Predictions of a model fitted to DFT for real and hypothetical materials

Calculations on the trigonal BaMg2Bi2(10-11)/rhombohedral GeTe(11-20) heterojunction with ML-r2SCAN+rVV10 with HSE06 band edges yield a band offset VBM(BaMg2Bi2) − VBM(GeTe) of 0.51 eV. With ML-r2SCAN, we obtain for a neutral Ta vacancy in TiTa5C3 in C2/m (Ta-rich) a formation enthalpy of 4.50 eV. Calculations on a LaSn3 contact to AlGaN2(000-1) with ML-r2SCAN yield a specific interface energy γ_i of 1.11 J/m². With ML-r2SCAN+rVV10 with HSE06 band edges, we obtain for orthorhombic NiSi(011)/cubic PbSe(111) (remark: this method failed a lab check) a Schottky barrier to the conduction band of -0.19 eV. Calculations on the Ta(110)/1L-Sb2Te3 junction with ML-r2SCAN+rVV10 yield an unrelaxed separation energy per unit area of 4.02 J/m². Calculations on Zn3PbSb3 in R-3, no. 148 with ML-HSE06 yield a predicted E_gap of 0.00 eV. With ML-r2SCAN+rVV10 with HSE06 band edges, we obtain for Re on W's site in WS2 in R3m (in the growth that favours it most) (remark: further charges may be stable) a defect formation energy E^f for a mid-gap Fermi level of 0.78 eV. With ML-r2SCAN with HSE06 band edges, we obtain for a PdTe2 contact to AlN(000-1) (remark: this method failed a lab check) a Schottky barrier to the conduction band of 3.36 eV. Calculations on Ba2Pt7In12 in P-6 with ML-r2SCAN yield a free-carrier plasma frequency of 3.46 eV. Calculations on In(101) on Si2N2O(010) (sinoite structure) with ML-r2SCAN+rVV10 (remark: this method failed a lab check) yield an interfacial cleavage energy of 1.19 J/m². Calculations on the (100) face of KBaP in Pnma, no. 62 with ML-r2SCAN yield a surface energy γ of 0.40 J/m². With ML-r2SCAN+rVV10 with HSE06 band edges, we obtain for Mo(110) on CaCO3(10−14) (calcite structure) a Schottky barrier to the conduction band of 3.02 eV. Calculations on amorphous As22S5Te60Se13 with ML-r2SCAN+D3 (remark: a learned potential made the glass) yield a form. energy of 0.09 eV atom⁻¹. With ML-r2SCAN, we obtain for a single In ↔ Pt site swap in InPt2 in Fd-3m, no. 227 (charge: 0) a total energy change on exchanging the positions of two nearby atoms of 1.82 eV. Calculations on Ru(0001) on MgF2(101) (rutile structure) with ML-r2SCAN+rVV10 with HSE06 band edges yield a Schottky barrier to the conduction band of 3.40 eV. With ML-r2SCAN+rVV10, we obtain for Na9In5As8 in P2_1, no. 4 a G of 18.6 GPa. With ML-r2SCAN+rVV10 with HSE06 band edges, we obtain for cubic HoTe(100)/cubic LiI(100) (remark: this method failed a lab check; 4f levels left out) a Schottky barrier to the conduction band of 1.64 eV. Calculations on the (0001) face of CsHgTeO3 in R-3m, no. 166 (from the bulk band edges) with ML-r2SCAN yield an IP of 4.41 eV. Calculations on the InxAl1−xP (x = 0.25)/CdxMg1−xS (x = 0.3125) heterojunction on In0.125Ga0.875P(110) with ML-HSE06+SOC (remark: this method failed a lab check) yield a band offset VBM(In0.25Al0.75P) − VBM(Cd0.3125Mg0.6875S) of 1.33 eV. With ML-r2SCAN+rVV10, we obtain for amorphous In–Sn–W–O (18.8 at.% In, 11.1 at.% Sn, 4.9 at.% W and 65.2 at.% O) (remark: a learned potential made the glass) a gravimetric density of 6.84 g cm⁻³. Calculations on the (001) face of ErHfZnSi2 in P4/nmm, no. 129 with ML-r2SCAN yield a work function Φ of 4.10 eV. Calculations on Co2NiIr in Cmcm, no. 63 with ML-r2SCAN yield a bulk modulus B of 237 GPa. With ML-r2SCAN, we obtain for Ca2TaIn2 in C2/m, no. 12 a predicted E_gap of 0.00 eV. Calculations on cubic ScSe(100)/orthorhombic CaMnO3(100) with ML-r2SCAN+rVV10 with HSE06 band edges (remark: this method failed a lab check) yield a Schottky barrier to the conduction band of -0.10 eV.